Properties predicted by machine learning for real and hypothetical materials (not calculations)

TaCOF7 (space group R3) | ML-r2SCAN meta-GGA | hole effective mass mh* 36 m_e